Properties predicted by machine learning for known or invented materials

## monoclinic B3 Ge2 N8 Y1 Zn2 in C2/c, #15
ML-r2SCAN+rVV10 results
atomisation energy per atom: 5.45 eV atom⁻¹

## Pr3VO7 in P63
ML-DFT (r2SCAN) results
atomisation energy per atom: 6.75 eV atom⁻¹